Compound & Symmetry & Theory & Result \\
\hline
(21̄1̄2)-oriented Y₆Na₃Sb₂AsTe₆ surface & P3̄1m & ML-r²SCAN+rVV10 & ionization energy 4.40 eV \\
Ca₄Si₃Br₂ & P2₁/c & ML-r²SCAN+rVV10 & shear modulus 27.6 GPa \\